# Output of a DFT surrogate for materials that may not exist (not first-principles results)

Formula & Space group & Case & Theory & Remark & Result \\
\hline
Mg4Se3S & Pmn21 & H incorporated on the S sublattice (H_S), in the growth environment that most promotes this defect & ML-r²SCAN+rVV10 with HSE06 band edges & further charges may be stable & formation energy with the Fermi level at midgap 1.63 eV \\
LiAl2O4H & P-3m1 & interstitial Cl (Cl_i) & an ML model of the study of a defect (r²SCAN, against HSE06's band edges) & further charges may be stable & ΔH_f of the defect at E_F = E_VBM + E_g/2 in its most favorable growth limit 7.41 eV \\
Bi3SbSe6 & P21/m & interstitial C (C_i) & an ML model of the study of a defect (r²SCAN+rVV10, against HSE06's band edges) & further charges may be stable & ΔH_f of the defect at E_F = E_VBM + E_g/2 in its most favorable growth limit 3.25 eV \\
PtSnSe & Pca21 & Sb incorporated on the Se sublattice (Sb_Se), in the growth environment that most promotes this defect & ML-r²SCAN with HSE06 band edges & further charges may be stable & formation energy with the Fermi level at midgap 0.75 eV \\
Al2AsSb & P-4m2 & Sb vacancy, in the growth that favours it most & ML-r²SCAN with HSE06 band edges & further charges may be stable & formation energy with the Fermi level at midgap 2.80 eV \\
K2NpPuSe4 & P2/m & interstitial H (H_i) & an ML model of the study of a defect (r²SCAN+rVV10, against HSE06's band edges) & further charges may be stable & ΔH_f of the defect at E_F = E_VBM + E_g/2 in its most favorable growth limit 1.47 eV \\
MgHg2S3 & Imm2 & interstitial Ru (Ru_i) & an ML model of the study of a defect (r²SCAN+rVV10, against HSE06's band edges) & further charges may be stable & ΔH_f of the defect at E_F = E_VBM + E_g/2 in its most favorable growth limit 2.31 eV \\
SrSn2F6 & P-1 & Se on F's site, in the growth that favours it most & ML-r²SCAN+rVV10 with HSE06 band edges & further charges may be stable & formation energy with the Fermi level at midgap 1.60 eV \\
CuGa2PS2 & I-4m2 & Cu on Ga's site, in the growth that favours it most & ML-r²SCAN with HSE06 band edges & further charges may be stable & formation energy with the Fermi level at midgap 0.57 eV \\
CsAg5Se3 & P42/mnm & Sr incorporated on the Ag sublattice (Sr_Ag), in the growth environment that most promotes this defect & ML-r²SCAN+rVV10 with HSE06 band edges & further charges may be stable & formation energy with the Fermi level at midgap 1.14 eV \\
NaGa5O8 & P4332 & interstitial H (H_i) & an ML model of the study of a defect (r²SCAN, against HSE06's band edges) & further charges may be stable & ΔH_f of the defect at E_F = E_VBM + E_g/2 in its most favorable growth limit 0.12 eV \\
Ag2ZnGeS4 & I-4 & Sm incorporated on the Zn sublattice (Sm_Zn), in the growth environment that most promotes this defect & ML-r²SCAN with HSE06 band edges & further charges may be stable & formation energy with the Fermi level at midgap 1.32 eV \\
monoclinic Ba2TiO4 & - & Cl incorporated on the O sublattice (Cl_O), in the growth environment that most promotes this defect & ML-r²SCAN with HSE06 band edges & further charges may be stable & formation energy with the Fermi level at midgap 0.81 eV \\
Mg2TeSe & Cm & Te on Se's site, in the growth that favours it most & ML-r²SCAN+rVV10 with HSE06 band edges & further charges may be stable & formation energy with the Fermi level at midgap -0.06 eV \\
FrAs$_4$O$_6$Br & P6/mmm & As antisite on the Br site, in the growth limit that most favours this defect & ML-r²SCAN with HSE06 band edges & further charges may be stable & formation energy with the Fermi level at midgap 2.80 eV \\
Sb2S6O21 & P-1 & Mg incorporated on the Sb sublattice (Mg_Sb), in the growth environment that most promotes this defect & ML-r²SCAN+rVV10 with HSE06 band edges & further charges may be stable & formation energy with the Fermi level at midgap 0.17 eV \\